Machine-learning estimates, not calculations

| Compound | Theory | Remark | W_sep [J m⁻²] |
|---|---|---|---|
| MgBe2N2(0001) (P-3m1)/B6As(01-12) (R-3m) interface | ML-estimated r²SCAN+rVV10 | - | 2.14 |
| Ir4Si5(001) (P21/m)/TiTc(100) (Pm-3m) interface | ML-estimated r²SCAN+rVV10 | - | 5.38 |
| RuAl(110) on a LaB6(111) substrate | ML-estimated r²SCAN+rVV10 | this method has passed no lab check, and failed one on pairs that react | 2.6 |
| YZn(110) (Pm-3m)/SiO2(110) (I-42d) interface | ML-estimated r²SCAN+rVV10 | this method failed a lab check: work of separation | 2.44 |
| Pt(100) (Fm-3m)/Mo2C(101) (Pbcn) interface | ML-estimated r²SCAN+rVV10 | - | 4.76 |
| PrB6(111) (Pm-3m)/Hf2S(0001) (P63/mmc) interface | ML-estimated r²SCAN+rVV10 | - | 3.52 |
| Nb3Te(111) (Pm-3n)/TlSbTe2(0001) (R-3m) interface | ML-estimated r²SCAN+rVV10 | this method failed a lab check: work of separation | 1.57 |
| TiN(001) on a Si2N2O(010) substrate | ML-estimated r²SCAN+rVV10 | this method failed its lab check | 1.82 |
| P6/mmm LaCu2(0001) on P6222 TaGe2(10-11) | ML-estimated r²SCAN+rVV10 | - | 2.66 |
| SiO2(101) (P41212)/Mg2Sn(111) (Fm-3m) interface | ML-estimated r²SCAN+rVV10 | - | 1.99 |
| Sr(0001) (P63/mmc)/CaZn2As2(0001) (P-3m1) interface | ML-estimated r²SCAN+rVV10 | this method failed a lab check: work of separation | 1.55 |
| ZrN(100) (Fm-3m)/Mo2B(101) (I4/mcm) interface | ML-estimated r²SCAN+rVV10 | - | 3.33 |
| Hf2Ge(101) (I4/mcm)/BaS3(101) (P-421m) interface | ML-estimated r²SCAN+rVV10 | this method failed a lab check: work of separation | 2.31 |
| Nb6C5(11-1) (C2/m)/Ir(100) (Fm-3m) interface | ML-estimated r²SCAN+rVV10 | - | 4.51 |
| Cu2GeTe3(010) (Imm2)/InSe(0001) (R3m) interface | ML-estimated r²SCAN+rVV10 | this method failed a lab check: work of separation | 0.21 |
| Li(110) on a Si-terminated W5Si3(110) substrate | ML-estimated r²SCAN+rVV10 | this method has passed no lab check, and failed one on pairs that react | 2.14 |